Calculated results with some random noise added

Calculations on the Zr–C complex (Zr_Si–C_Si) in alpha-quartz silica (P3₂21) with approximate HSE06 yield a pair binding energy for neutral defects (positive means attraction) of 0.35 eV.